The ML-estimated specific resistance of PrGa2Sn3 is on the order of 28 μΩ·cm. The ML-estimated specific resistance of Al2ZnNi3 is on the order of 17 μΩ·cm.